Learned estimates of DFT results for real and hypothetical materials:

[ML-r2SCAN meta-GGA] In2Be3C3(20-21) surface (P63/mmc): ionization potential = 4.0 eV
[ML-r2SCAN meta-GGA] Sr3Mg8Cr(AsO4)8(102) surface (P-1): ionization potential = 4.0 eV
[ML-r2SCAN meta-GGA] Ca4SbSeN5 (C2/m), (131) surface: ionization potential = 3.7 eV
[ML-r2SCAN meta-GGA] MgCd2Se2S(11-2) surface (Cc): ionization potential = 6.3 eV